Machine-learning estimates, not calculations

Cl on O's site next to Nb on Sr's site in tetragonal SrTiO3 (I4/mcm) was studied in estimated HSE06 (remark: shallow levels aren't counted), where its ε(+3/+2) referenced to the valence band edge equals 2.67 eV.

B on Mo's site next to Na on Mo's site in molybdenite (MoS2) (P63/mmc) was studied in estimated HSE06, where its binding energy when E_F lies at mid-gap equals 1 eV.